Neural-network predictions for real and hypothetical materials.

ML-r2SCAN+rVV10 gives barium oxide (001) with a nickel monoaluminide (110) overlayer (remark: this method failed a lab check) a work of separation of 1.02 J/m2. ML-HSE06+SOC predicts that the junction between In₀.₀₆₂₅Al₀.₀₆₂₅Ga₀.₈₇₅Sb and Hg₀.₂₅Cd₀.₂₅Mg₀.₅S₀.₄₃₇₅Se₀.₅₆₂₅, coherently strained to (001)-oriented InP (remark: this method failed a lab check) has an electron barrier from In₀.₀₆₂₅Al₀.₀₆₂₅Ga₀.₈₇₅Sb into Hg₀.₂₅Cd₀.₂₅Mg₀.₅S₀.₄₃₇₅Se₀.₅₆₂₅ of -0.64 eV. ML-r2SCAN meta-GGA predicts that a (0001) slab of BaLu₂B₂O₇ (R32, no. 155) has a specific surface energy of 0.85 J/m2. ML-r2SCAN+rVV10 with HSE06 band edges gives ScAlN₂(110) (Pmc2₁) [wurtzite (10-10)] deposited on silver pertechnetate (001) (I4₁/a) a hole barrier from ScAlN₂ into AgTcO₄ of 1.33 eV. ML-HSE06+SOC gives the junction between InGaSb (50% In) and GaAsSb (93.75% Sb), coherently strained to (001)-oriented In₀.₅Al₀.₅As (remark: this method failed a lab check) an electron barrier from In₀.₅Ga₀.₅Sb into GaAs₀.₀₆₂₅Sb₀.₉₃₇₅ of 0.25 eV. ML-r2SCAN with HSE06's shift predicts that amorphous Si32S68 (remark: a learned potential made the glass; this method failed a lab check) has an estimated Tauc bandgap E_g of 3.51 eV. ML-HSE06 hybrid DFT gives a neutral O vacancy in Cs2RuW2TeO12 (C2/m) (O-rich) a formation energy of 2.02 eV. ML-r2SCAN+rVV10 with HSE06 band edges gives corundum-structured gallium oxide (112̄0) with a thallium(0001) overlayer a Schottky barrier to the conduction band of 0.26 eV. ML-r2SCAN meta-GGA gives a neutral N vacancy in Ti3CoAu2N (Fd-3m) (N-rich) a formation energy of 4.16 eV. ML-r2SCAN meta-GGA predicts that the (02-27) surface of HfTi4Mg2 (R-3m) has a work function φ of 3.63 eV. ML-r2SCAN+rVV10 predicts that non-crystalline Al-Sr-La-O-N (cation ratio Al:Sr:La = 81:10:9, N/(N+O) = 0.16) (remark: a learned potential made the glass) has a dens. of 3.65 g/cm3. ML-r2SCAN+rVV10 gives potassium hydride (100) (Fm3̄m)/calcium titanate (010) (Pnma) (remark: this method failed a lab check) a work of separation of 1.86 J/m2. ML-r2SCAN+U, with HSE06's ε∞ gives NiZrGeO₅ (P1̄, no. 2) a low-frequency dielectric constant of 13.2. ML-r2SCAN meta-GGA predicts that Nb₅Pd₄Pt (P4/mmm, no. 123) has a heat of formation of -0.38 eV/atom. ML-r2SCAN+rVV10 gives strontium hafnate (001) with a CuAu(101) overlayer (remark: this method failed a lab check) a work of separation of 1.09 J/m2. ML-r2SCAN meta-GGA gives a neutral Fe vacancy in FePtSi2 (P21/m) (Fe-rich) a formation energy of 1.48 eV. ML-r2SCAN+rVV10 predicts that the (001) surface of PtAuTe4 (P2/m) has a specific surface energy of 0.35 J/m2. ML-r2SCAN meta-GGA gives the Rh_Sr + Sr_Rh antisite pair in Sr₂NiRh (R3m, no. 160) (charge: 0) an energy cost of swapping two nearby atoms of 3.68 eV. ML-r2SCAN+rVV10 predicts that In₂Te₅O₁₃ (P1̄, no. 2) has a heat of formation of -1.35 eV/atom. ML-r2SCAN meta-GGA predicts that TmSnIn (P6̄2m, no. 189) has an electrical resistivity at 300 K of 47 μΩ-cm. ML-r2SCAN with HSE06 band edges predicts that Cu2As on InP(001) (remark: this method failed a lab check) has a Schottky barrier to the conduction band of 0.40 eV. ML-r2SCAN meta-GGA predicts that Cd₃Sn₃HgW₄S₁₅ (P1̄, no. 2) has a heat of formation of -0.67 eV/atom. ML-r2SCAN+rVV10 predicts that Ge₄H₆N₂O₃ (P2₁2₁2₁, no. 19) has a hole effective mass of 3.4 m0. ML-DD-RSH-CAM gives antisite O on the Br sublattice in LaOBr (P4/nmm, no. 129) (remark: further charges may be stable) an ε(+1/0) − E_v of 2.33 eV.